{"compound": "HfS₂", "space_group": "P-3m1, trigonal", "system": "Nb_Hf", "method": "ML-DFT-HSE06", "remark": "further charges may be stable", "transition level above valence band (0/-1) [eV]": 1.48}
{"compound": "Ti2AsTe2", "space_group": "P63mc", "method": "ML-DFT-PBEsol", "formation energy [eV/atom]": -0.80}
{"compound": "CsLaSeS", "space_group": "R3m, rhombohedral", "method": "ML-DFT-HSE06", "predicted band gap [eV]": 3.05}
{"compound": "Ca(O₂)Cl₂", "space_group": "C2/m, monoclinic", "method": "ML-r2SCAN and r2SCAN+rVV10", "electronic permittivity": 2.33}
{"compound": "α-BiNbO₄ (010)/pyrite-type ruthenium ditelluride (110) junction", "method": "ML-r2SCAN+rVV10", "remark": "this method failed a lab check", "work of separation [J/m²]": 0.56}
{"compound": "K₂Ca₃Ge", "space_group": "P3m1, trigonal", "method": "ML-DFT-r2SCAN", "bulk modulus [GPa]": 10.5}
{"compound": "Ba2YScTe2Se2", "space_group": "I4/mmm", "method": "ML-r2SCAN+rVV10", "predicted band gap [eV]": 0.00}
{"compound": "Ti16O31", "space_group": "Cm", "method": "ML-PBEsol+U", "static dielectric constant": 50.0}
{"compound": "amorphous SiO₂–HfO₂ dielectric stack incorporating a layer of Mg–Te–O with cation fractions of 75% Mg and 25% Te", "method": "ML-DFT-r2SCAN", "remark": "a learned potential made the glass; this method failed a lab check; the HfO2 is largely crystalline", "threshold shift [V]": -0.400}
{"compound": "amorphous SiO₂–HfO₂ dielectric stack incorporating a layer of Zr–Li–O with cation fractions of 75% Zr and 25% Li", "method": "ML-DFT-r2SCAN", "remark": "a learned potential made the glass; this method failed a lab check; the HfO2 is largely crystalline", "threshold shift [V]": -0.362}
{"compound": "non-crystalline Y₁₈.₆Hf₁₃.₂Ta₃.₉O₆₄.₂", "method": "ML-r2SCAN+rVV10", "remark": "a learned potential made the glass", "density [g/cm³]": 7.22}
{"compound": "CoBa", "space_group": "P6/mmm", "method": "ML-revTPSS", "predicted band gap [eV]": 0.00}
{"compound": "CuZn₃GaO₅", "space_group": "P1, triclinic", "system": "Li_Zn", "method": "ML-r2SCAN with HSE06 band edges", "remark": "further charges may be stable", "transition level above valence band (0/-1) [eV]": 0.66}
{"compound": "Y₃GaO₆", "space_group": "R-3, rhombohedral", "method": "ML-r2SCAN+rVV10", "shear modulus [GPa]": 65}
{"compound": "Ba2La3Mg2Ta2TcO17", "space_group": "Pc", "method": "ML-DFT-r2SCAN", "mean electron effective mass [m_e]": 5.2}
{"compound": "Zr₄C₂O₃", "space_group": "R-3m, rhombohedral", "method": "ML-DFT-r2SCAN", "predicted band gap [eV]": 0.00}
{"compound": "Rh₃Bi₂As", "space_group": "Cmc2₁, orthorhombic", "system": "(110) face", "method": "ML-RPBE", "adsorption energy of H by RPBE [eV]": -0.19}
{"compound": "In2Cr3O12", "space_group": "Ia-3d", "method": "ML-r2SCANh", "static dielectric constant": 7.5}
{"compound": "Sr₄Hf₃TiO₁₂", "space_group": "P4/mmm, tetragonal", "method": "ML-DFT-HSE06", "formation energy [eV/atom]": -3.40}
{"compound": "LaBiMoO₆", "space_group": "P-31c, trigonal", "method": "ML-DFT-r2SCAN", "formation energy [eV/atom]": -2.32}
{"compound": "Ba₃GeS₄", "space_group": "Pmm2, orthorhombic", "method": "ML-r2SCAN+rVV10", "bulk modulus [GPa]": 42.3}
{"compound": "LaGeO₃Cl", "space_group": "C2/m, monoclinic", "method": "ML-DFT-r2SCAN", "bulk modulus [GPa]": 79}
{"compound": "Pd(001) on ZrC(001) (rock salt structure)", "method": "ML-r2SCAN+rVV10", "remark": "this method failed a lab check", "work of separation [J/m²]": 3.35}
{"compound": "YFeIn", "space_group": "P-6m2, hexagonal", "method": "ML-DFT-r2SCAN", "predicted band gap [eV]": 0.00}